Neural-network predictions for materials that may not exist (not first-principles results):

When AgAl$_{15}$Ge$_{8}$In$_{8}$ (space group C2, monoclinic) is calculated with ML-r2SCAN+rVV10, the shear modulus is 29 GPa.
When Ru2Si (space group C2/m) is calculated with ML-r²SCAN, the shear modulus is 144 GPa.
We ran ML-r²SCAN on Ba4InNbO8 (space group Cmmm) and found that its shear modulus is 53 GPa.
When SrZn$_{2}$O$_{3}$ (space group Pnma, orthorhombic) is calculated with ML-r²SCAN, the shear modulus is 41 GPa.
When Sc$_{3}$Te$_{2}$S (space group Immm, orthorhombic) is calculated with ML-r²SCAN, the shear modulus is 40 GPa.
We ran ML-r2SCAN+rVV10 on La$_{5}$Ni$_{2}$Bi$_{3}$Sb$_{2}$ (space group P-3m1, trigonal) and found that its shear modulus is 33 GPa.
When Sm3VO7 (space group C2/m) is calculated with ML-r²SCAN, the shear modulus is 47 GPa.
We ran ML-r²SCAN on La$_{2}$Ti$_{2}$TlSi$_{4}$Au$_{2}$ (space group Pm, monoclinic) and found that its shear modulus is 47 GPa.
We ran ML-r²SCAN on MgNiBeO$_{3}$ (space group Cc, monoclinic) and found that its shear modulus is 67 GPa.
We ran ML-r²SCAN on HfSc$_{3}$MnFe$_{3}$Pd$_{4}$ (space group R-3m, rhombohedral) and found that its shear modulus is 45 GPa.
When Tl$_{3}$Fe$_{9}$O$_{2}$Se$_{13}$ (space group P-6, hexagonal) is calculated with ML-r²SCAN, the shear modulus is 10 GPa.
We ran ML-r²SCAN on La2NiP2 (space group I4/mmm) and found that its shear modulus is 43 GPa.
When Cu$_{2}$ThO$_{4}$ (space group I4$_{1}$/a, tetragonal) is calculated with ML-r²SCAN, the shear modulus is 63 GPa.
We ran ML-r2SCAN+U on Pb15Cr2Se18 (space group P-31m) and found that its shear modulus is 26 GPa.
When FrK2Mg3Ag3S6 (space group P312) is calculated with ML-r2SCAN+rVV10, the shear modulus is 15 GPa.
We ran ML-r²SCAN on AuNi2Te3 (space group P-3m1, No. 164) and found that its shear modulus is 21 GPa.